Approximate values from a learned model for real and hypothetical materials

formula & symmetry & case & theory & remark & result \\
\hline
tetragonal ZnCd$_{2}$HgSe$_{4}$ & P$\bar{4}$2m, No. 111 & temperature: 300 & ML-r2SCAN+rVV10 & - & mean κ$_{lat}$ at 300 K with no phonon–isotope scattering (r2SCAN phonon BTE) 1.33 W/m-K \\
Pt$_{3}$Ga/SiGe(001) & - & - & ML-r2SCAN with HSE06 band edges & this method failed a lab check & barrier height Φ$_{Bn}$ 0.84 eV \\